Output of a DFT surrogate for materials that may not exist.

## CrCuIrNi in No. 47
ML-r²SCAN results
luminous transmittance of a 10 nm thick film: 12.2 %

## Ba$_{6}$Ga$_{2}$Ir in No. 189
ML-r²SCAN results
luminous transmittance of a 10 nm thick film: 37.8 %